Machine-learning estimates, not calculations

According to estimated HSE06, La substituting for Zr paired with W in place of one Zr atom in Hf0.5Zr0.5O2 in hafnia's polar orthorhombic form, with Hf and Zr in alternate (001) planes has a binding energy (positive if they attract) (La_Zr(-1) + W_Zr(+1) → La_Zr–W_Zr(0)) of 0.35 eV.

At the ML-HSE06 level, a complex of titanium substituting for zinc and a hydrogen interstitial in wurtzite ZnO shows a binding energy for Ti_Zn(+1) + H_i(+1) → Ti_Zn–H_i(+2) of -0.58 eV.

According to surrogate HSE06, the Al_N-Ge_Al complex in wurtzite AlN [P63mc] (remark: shallow levels aren't counted) has a -2/-3 level relative to the VBM of 5.37 eV.

According to ML-estimated HSE06, the V_Si-Cr_i complex in diamond cubic Si [Fd-3m] (remark: shallow levels aren't counted) has a +1/0 ionization level above the VBM of 0.27 eV.

At the ML-estimated HSE06 level, Ga at a site normally held by Zn with the Na_i defect as its nearest neighbour in ZnTe [F-43m] shows a binding energy (positive if they attract) (Ga_Zn(+1) + Na_i(+1) → Ga_Zn–Na_i(+2)) of -0.26 eV.

At the ML-estimated HSE06 level, one N atom in place of a host P atom immediately neighbouring Ga on the P sublattice in zinc-blende InP (remark: shallow levels aren't counted) shows a E_C − ε(-1/-2) of 0.21 eV.

According to surrogate r2SCAN, the -2 state of Si in interstitial configuration in zinc-blende AlAs has a kinetic barrier to long-range diffusion of 1.09 eV.

At the surrogate HSE06 level, yttrium substituting for silicon beside aluminum replacing a silicon atom in α-quartz SiO2 (remark: shallow levels aren't counted) shows a position of the +2/+1 level above the VBM of 0.21 eV.